Surrogate-model predictions

At the surrogate DFT-HSE06 level, Fe incorporated on the Ti sublattice paired with As incorporated on the O sublattice (Fe$_{\mathrm{Ti}}$–As$_{\mathrm{O}}$) in rutile (titanium dioxide) shows a binding energy (positive if they attract) (As_O(+7) + Fe_Ti(0) → As_O–Fe_Ti(+7)) of 0.74 eV.
According to ML-estimated DFT-HSE06, S incorporated on the C sublattice paired with As incorporated on the C sublattice (S$_{\mathrm{C}}$–As$_{\mathrm{C}}$) in 4H-silicon carbide has a binding energy (positive if they attract) (As_C(+1) + S_C(0) + e⁻ → As_C–S_C(0)) of -0.01 eV.
According to estimated DFT-r2SCAN, Co interstitial migration in cuprite copper(I) oxide (space group Pn-3m, cubic) (2+ charge state) has a migration barrier of 0.55 eV.
At the surrogate DFT-HSE06 level, Hf incorporated on the Ga sublattice paired with Fe incorporated on the Ga sublattice (Hf$_{\mathrm{Ga}}$–Fe$_{\mathrm{Ga}}$) in gallium nitride shows a binding energy (positive if they attract) (between neutral defects) of 1.14 eV.
At the surrogate DFT-HSE06 level, interstitial Cr next to interstitial F in α-quartz SiO2 (space group P3221) shows a binding energy (positive if they attract) (Fermi level at the conduction band's bottom) of -0.01 eV.
According to ML-estimated DFT-HSE06, a missing Ga atom paired with P on the Ga site (v$_{\mathrm{Ga}}$–P$_{\mathrm{Ga}}$) in gallium phosphide has a binding energy (positive if they attract) (Fermi level at the conduction band's bottom) of 0.14 eV.
At the ML-DFT-HSE06 level, Ga on Hf's site next to Mg on Si's site in HfSiO4 (space group I41/amd) shows a binding energy (positive if they attract) (between neutral defects) of 1.53 eV.
At the ML-predicted DFT-HSE06 level, Re incorporated on the Zn sublattice paired with Nb incorporated on the In sublattice (Re$_{\mathrm{Zn}}$–Nb$_{\mathrm{In}}$) in IGZO (space group P2/m, monoclinic) (long-range-ordered alloy) shows a binding energy (positive if they attract) (Fermi level at mid-gap) of -1.19 eV.
According to ML-DFT-HSE06, the N interstitial paired with S incorporated on the O sublattice (N$_{\mathrm{i}}$–S$_{\mathrm{O}}$) in zinc oxide has a binding energy (positive if they attract) (S_O(0) + N_i(+1) → S_O–N_i(+1)) of 0.15 eV.
According to ML-estimated DFT-HSE06, the Be interstitial paired with Mg incorporated on the Ga sublattice (Be$_{\mathrm{i}}$–Mg$_{\mathrm{Ga}}$) in beta-gallium(III) oxide (space group C2/m, monoclinic) has a binding energy (positive if they attract) (Fermi level at mid-gap) of 1.16 eV.
At the surrogate DFT-HSE06 level, S incorporated on the O sublattice paired with Li incorporated on the Be sublattice (S$_{\mathrm{O}}$–Li$_{\mathrm{Be}}$) in wurtzite beryllium oxide (space group P6$_{3}$mc, hexagonal) shows a binding energy (positive if they attract) (Fermi level at the conduction band's bottom) of -0.75 eV.
According to ML-estimated DFT-HSE06, Zn incorporated on the Al sublattice paired with P incorporated on the O sublattice (Zn$_{\mathrm{Al}}$–P$_{\mathrm{O}}$) in alpha-aluminum oxide has a binding energy (positive if they attract) (P_O(+5) + Zn_Al(+1) → P_O–Zn_Al(+6)) of 2.22 eV.
According to estimated DFT-HSE06, Si incorporated on the Ga sublattice paired with Cl incorporated on the Sb sublattice (Si$_{\mathrm{Ga}}$–Cl$_{\mathrm{Sb}}$) in gallium antimonide (remark: shallow levels aren't counted) has a transition level above valence band (+2/+1) of 0.06 eV.
At the estimated DFT-HSE06 level, P incorporated on the N sublattice paired with Li incorporated on the Al sublattice (P$_{\mathrm{N}}$–Li$_{\mathrm{Al}}$) in aluminum nitride shows a binding energy (positive if they attract) (Li_Al(-2) + P_N(0) → Li_Al–P_N(-2)) of 0.32 eV.
According to estimated DFT-HSE06, Zr incorporated on the Ga sublattice paired with C incorporated on the Ga sublattice (Zr$_{\mathrm{Ga}}$–C$_{\mathrm{Ga}}$) in gallium arsenide (remark: shallow levels aren't counted) has a transition level above valence band (+2/0) of 0.88 eV.
At the surrogate DFT-HSE06 level, Ti on W's site next to a vacancy of Se in 2H-WSe2 (space group P63/mmc) shows a binding energy (positive if they attract) (Fermi level at the conduction band's bottom) of -0.08 eV.